According to ML-DFT-r2SCAN, a neutral sodium-site vacancy (VNa) in triclinic NaNd(SeO4)2 (P-1, triclinic) (Na-rich) has an energy of formation of 6.19 eV.